Estimated by a model fitted to DFT

formula & symmetry & system & method & remark & result \\
\hline
ZnTe & - & diffusion of Zn-site Re via Zn vacancies, 2- charge state & surrogate r2SCAN & - & migration barrier 1.58 eV \\
GaAs & - & diffusion of As-site F via As vacancies, 3+ charge state & ML-predicted HSE06 & - & migration barrier 2.28 eV \\
4H-SiC & P63mc & C on Si's site next to interstitial Co & ML-predicted HSE06 & - & complex binding energy (C$_{Si}$[0] + Co$_{i}$[0] ⇌ (C$_{Si}$–Co$_{i}$)[0], energy cost of separating the pair) 1.37 eV \\
monoclinic Ga$_2$O$_3$ & - & Mo$_{Ga}$-Li$_{Ga}$ pair & ML-predicted HSE06 & - & complex binding energy (Li$_{Ga}$[−1] + Mo$_{Ga}$[+3] ⇌ (Li$_{Ga}$–Mo$_{Ga}$)[+2], energy cost of separating the pair) 1.66 eV \\
diamond-cubic Ge & Fd-3m & F on Ge's site next to interstitial Li & ML-predicted HSE06 & - & complex binding energy (F$_{Ge}$[−1] + Li$_{i}$[+1] ⇌ (F$_{Ge}$–Li$_{i}$)[0], energy cost of separating the pair) 1.13 eV \\
sinoite (Si$_2$N$_2$O) & - & Li$_{i}$-Te$_{O}$ pair & ML-HSE06 & - & complex binding energy (E$_F$ at the VBM, energy cost of separating the pair) -0.79 eV \\
hexagonal La2O3 & P-3m1 & Al on La's site next to Si on La's site & estimated HSE06 & - & complex binding energy (Al$_{La}$[+1] + Si$_{La}$[+1] ⇌ (Al$_{La}$–Si$_{La}$)[+2], energy cost of separating the pair) 0.28 eV \\
ferroelectric orthorhombic HfO$_2$ & - & F$_{i}$-Co$_{i}$ pair & ML-HSE06 & - & complex binding energy (Co$_{i}$[+3] + F$_{i}$[0] ⇌ (Co$_{i}$–F$_{i}$)[+3], energy cost of separating the pair) 0.18 eV \\
Cu2O & Pn-3m & B on Cu's site next to interstitial vanadium (V, which isn't a vacancy) & surrogate HSE06 & - & complex binding energy (B$_{Cu}$[+1] + vanadium$_{i}$[+1] ⇌ (B$_{Cu}$–vanadium$_{i}$)[+2], energy cost of separating the pair) 0.82 eV \\
ZrO2 & P21/c & Sc migration by the interstitial mechanism, monoclinic, charge +3 & ML-estimated r2SCAN & - & migration barrier 2.22 eV \\
tetragonal SrTiO$_3$ & - & Zr$_{Sr}$-Si$_{O}$ pair & surrogate HSE06 & shallow levels aren't counted & (+6/+4) defect level above the top of the valence band 2.16 eV \\
InGaAs2 & P-4m2 & Nb migration by the interstitial mechanism, ordered zinc-blende, charge +2 & ML-r2SCAN & - & migration barrier 1.21 eV \\
wurtzite AlN & P63mc & Mn on Al's site next to Si on Al's site & surrogate HSE06 & - & complex binding energy (E$_F$ at the CBM, energy cost of separating the pair) 0.55 eV \\
C & Fd-3m & Se on C's site next to interstitial Na & ML-predicted HSE06 & - & complex binding energy (Se$_{C}$[0] + Na$_{i}$[+1] ⇌ (Se$_{C}$–Na$_{i}$)[+1], energy cost of separating the pair) 0.63 eV \\
cubic In$_2$O$_3$ & - & La$_{In}$-Al$_{In}$ pair & ML-predicted HSE06 & - & complex binding energy (neutral defects, energy cost of separating the pair) 0.16 eV \\
alpha-quartz SiO2 & P3221 & Be on Si's site next to Nb on Si's site & ML-predicted HSE06 & - & complex binding energy (Be$_{Si}$[−1] + Nb$_{Si}$[+1] ⇌ (Be$_{Si}$–Nb$_{Si}$)[0], energy cost of separating the pair) 1.75 eV \\